## MnRuY2 (space group P4/mmm)
ML-r²SCAN results
predicted bandgap energy: 0.00 eV

## BiLa2O6Tl (space group C2/m)
ML-r²SCAN results
predicted bandgap energy: 1.58 eV

## Ba4SrCl10 (space group I4/m)
ML-r2SCAN+rVV10 results
predicted bandgap energy: 5.84 eV

## BaPb3Cr2Nb2O12 (space group Pmn21)
ML-r2SCAN+U results
predicted bandgap energy: 1.90 eV